Predictions of a model fitted to DFT for real and hypothetical materials.

amorphous Ca2Sm2O5 on GaN by ML-r2SCAN with hybrid band edges (remark: a learned potential made the glass; this method failed a lab check; 4f levels left out) => conduction band offset (insulator minus the semiconductor) 1.18 eV
(1 1 0)-oriented B6 Ba5 O14 surface [Cmc2₁, No. 36] by ML-DFT (r2SCAN) => ionisation energy 4.57 eV